Calculated results with some random noise added

| crystal | space group | system | functional | fixed-charge binding energy for C_O(-1) + Li_i(+1) → C_O–Li_i(0) [eV] |
|---|---|---|---|---|
| monoclinic HfO2 | P21/c | one Li atom in an interstitial position and substitutional C on the O site on neighbouring sites | approximate HSE06 | 0.73 |